A fitted model's guesses.

Crystal & Symmetry & Theory & C33 [GPa] \\
\hline
HfBa3Si3TeO14 & P-31c, #163 & ML-DFT (r2SCAN) & 160 \\